ML-HSE gives Si incorporated on the B sublattice (Si<sub>B</sub>) in takedaite (Ca<sub>3</sub>(BO<sub>3</sub>)<sub>2</sub>) (remark: further charges may be stable) a transition level above valence band (+1/0) of 3.49 eV. ML-HSE predicts that a native O interstitial (O<sub>i</sub>) in Lu<sub>2</sub>Ti<sub>4</sub>O<sub>11</sub> (C2/c, No. 15) (remark: further charges may be stable) has a transition level above valence band (+1/0) of 1.26 eV. ML-r2SCAN+rVV10 with HSE06 band edges predicts that interstitial Cd in MgCd2Se3 (Imm2) (remark: further charges may be stable) has a transition level above valence band (+1/0) of 2.05 eV. ML-HSE predicts that Li incorporated on the Ca sublattice (Li<sub>Ca</sub>) in Ca<sub>2</sub>ZrTiSi<sub>2</sub>O<sub>10</sub> (P-1, No. 2) (remark: further charges may be stable) has a transition level above valence band (+1/0) of 0.84 eV.